Learned estimates of DFT results for materials that may not exist (not first-principles results).

* Ra2Si4N2O7 [P-1, no. 2]: ML-HSE06 predicted band gap 5.55 eV
* CdSiSe2S [C2221]: an ML model of an optimally tuned hybrid with spin-orbit coupling predicted band gap 3.41 eV
* PtRuO4 [I41md, no. 109]: ML-PBE0 predicted band gap 2.05 eV
* RbC4O3SF9 [P21, no. 4]: ML-HSE06 predicted band gap 7.70 eV
* Rb6Cd4FeNi2O12 [P42/nmc, no. 137]: ML-HSE06 predicted band gap 2.00 eV
* Sm2MgPtO6 [P21/c, no. 14]: ML-HSE06 (remark: 4f levels left out) predicted band gap 3.97 eV
* C22H15ClN2 [P-1, no. 2]: ML-HSE06 predicted band gap 2.91 eV
* BaCd4F12 [Im-3m]: ML-HSE06 predicted band gap 0.00 eV